1. cubic Ge (110)/monoclinic Ga₂O₃ (100) interface: ML-r²SCAN+rVV10 with HSE06 band edges valence-band offset (Ge minus Ga₂O₃) 3.48 eV
2. amorphous HfO₂–SiO₂ (80 mol% HfO₂, 20 mol% SiO₂): ML-r²SCAN+rVV10 (remark: a learned potential made the glass) Young's modulus 130 GPa
3. ZrHg₃Te₂Cl₆ (space group P2₁/c): ML-r²SCAN+rVV10 effective mass (holes) 2.27 mₑ
4. Fe₂La₄O(112) surface (space group I4/mmm): ML-r²SCAN meta-GGA (r2SCAN) adsorption energy for *F -3.05 eV
5. amorphous Fe81Si15P4: ML-r²SCAN (remark: a learned potential made the glass) ρ 7.08 g/cm^3
6. PuBaK₂O₆ (space group P2₁/c): ML-r²SCAN static dielectric constant κ 13.1
7. a-Ti₂Y₂O₇ gate dielectric on GaN: ML-r²SCAN with hybrid band edges (remark: a learned potential made the glass; this method failed a lab check) conduction-band offset (Ti₂Y₂O₇ minus GaN) 1.06 eV
8. Ba₃Ni in contact with a-HfSiO₄: ML-r²SCAN (remark: a learned potential made the glass; this method failed a lab check) metal gate effective work function 3.61 eV
9. Nb4Pd3Pt3S16 (space group P42/n), Nb vacancy, in the growth that favours it most: ML-r²SCAN with HSE06 band edges (remark: further charges may be stable) formation energy (EF = Eg/2) 2.79 eV
10. Sc2RuGe (space group P4/mmm): ML-r²SCAN bulk modulus B 120 GPa
11. Nb₂Ba₄SeO₁₂ (space group R3m): ML-r²SCAN effective mass (holes) 3.7 mₑ
12. Ti₄Fe₂Sr₂O₁₃ (space group C2/m): ML-r²SCAN+U (remark: without LO-TO splitting) highest phonon wavenumber at q = 0 (without LO–TO splitting) 817 1/cm
13. Re2P on BeTe(110): ML-r²SCAN interface energy E_int 1.66 J/m²
14. PtS2 (space group P-3m1): ML-r²SCAN+rVV10 average linear thermal expansion coefficient at 300 K 8.8 ppm/°C
15. TiZrGe (space group I4/mmm): ML-r²SCAN plasma energy ħω_p (r2SCAN) 3.08 eV
16. Rb₂VSO₄F₃ (space group P-1): ML-HSE ion-clamped dielectric constant 2.29